Output of a DFT surrogate for possibly hypothetical materials

Calculations on monoclinic Si(H<sub>2</sub>PO<sub>4</sub>)(PO<sub>4</sub>) [No. 14] with ML-r2SCAN+rVV10 shifted to the HSE06 gap yield a long-wavelength limit of the optical refractive index n<sub>∞</sub> of 1.54. With ML-r2SCAN+rVV10, we obtain for Sr2NiSi [Pmc21] a density of states at the Fermi energy of 0.50 per eV per atom.